| Formula | Method | Remark | Interfacial work of separation [J m⁻²] |
|---|---|---|---|
| film of Ti5Si3(10-10) (P63/mcm) on AlP(110) (F-43m) | ML-r²SCAN+rVV10 | this method failed a lab check | 2.75 |
| film of GaP(110) (F-43m) on Er(10-10) (P63/mmc) | ML-r²SCAN+rVV10 | this method failed a lab check | 2.62 |
| P42/mnm IrO2(100) on R-3c AlF3(11-20) | ML-r²SCAN+rVV10 | this method failed a lab check | 2.01 |
| film of GaF3(01-12) (R-3c) on LaP(100) (Fm-3m) | ML-r²SCAN+rVV10 | this method failed a lab check | 0.74 |